Q: What does ML-r²SCAN+rVV10 with HSE06 band edges give for 1L PdS$_2$ contacted by IrTe$_2$ (remark: this method failed a lab check)?
A: The Schottky barrier to the conduction band is 0.9 eV.

Q: What does ML-r²SCAN+D3 give for amorphous Ge22Si11As33Te34 (remark: a learned potential made the glass)?
A: The formation energy E$_f$ is 0.1 eV/atom.

Q: What does ML-r²SCAN+rVV10 give for 1L TiS$_3$ contacted by Os(0001)?
A: The rigid work of separation is 3.0 J/m².

Q: What does ML-r²SCAN+rVV10 give for amorphous Sr$_{0.45}$Ta$_{0.33}$Nb$_{0.22}$O$_{1.825}$ (remark: a learned potential made the glass)?
A: The ΔE$_f$ is -3.2 eV/atom.

Task: estimate the ML-r2SCAN meta-GGA result for a cubic SrGaSn(100) slab (space group F$\bar{4}$3m, cubic).
Answer: electron work function 3.3 eV

Task: estimate the ML-r2SCAN meta-GGA result for HfTi3P2 (space group I4mm).
Answer: formation energy per atom -1.1 eV/atom

Q: What does ML-r2SCAN meta-GGA give for an orthorhombic TaY$_{12}$In$_3$(102) slab (space group Pmmm, orthorhombic)?
A: The surface energy γ is 1.1 J/m².

Task: estimate the ML-r²SCAN+rVV10 with HSE06 band edges result for a nitrogen atom occupying an oxygen lattice site in triclinic S$_4$IO$_6$F$_3$ (space group P$\bar{1}$, triclinic) (remark: further charges may be stable).
Answer: (0/+) charge transition level above the VBM 0.7 eV

Task: estimate the ML-r²SCAN+rVV10 with HSE06 band edges result for a chlorine atom occupying an oxygen lattice site in rhombohedral TiO$_2$ (titanium dioxide) (space group R$\bar{3}$m, rhombohedral) (optimal growth conditions for forming the defect) (remark: further charges may be stable).
Answer: formation energy with the Fermi level at midgap 0.0 eV

Task: estimate the ML-r2SCAN meta-GGA result for amorphous Zn$_{0.47}$Ga$_{0.29}$Sn$_{0.24}$O$_{1.385}$ (remark: a learned potential made the glass).
Answer: static dielectric constant 13

Task: estimate the ML-r²SCAN+rVV10 result for Sr3Te2S (space group Pnnm).
Answer: predicted E$_g$ 2.1 eV

Task: estimate the ML-r2SCAN meta-GGA result for rhombohedral CsZn2(BO3)Cl2 (space group R32).
Answer: bulk elastic modulus 35 GPa

Q: What does ML-HSE06 on a learned potential's paths give for oxygen vacancy hopping in monoclinic Cs$_2$KTlO$_3$ (space group C2/m, monoclinic) (ion charge: -2, path: the easiest)?
A: The diffusion energy barrier is 0.6 eV.

Q: What does ML-r2SCAN meta-GGA give for amorphous Mo$_{0.64}$Fe$_{0.23}$N$_{0.13}$ (remark: a learned potential made the glass; the modulus is about 15% above a fully relaxed glass's)?
A: The tensile modulus is 176 GPa.

Q: What does ML-HSE06 hybrid DFT give for the (010) surface of Si3PCl (space group Pmn21) (from the bulk band edges)?
A: The ionization potential is 5.9 eV.

Task: estimate the ML-r2SCAN meta-GGA result for P in Ru at 900 K.
Answer: GB segregation free energy -1.4 eV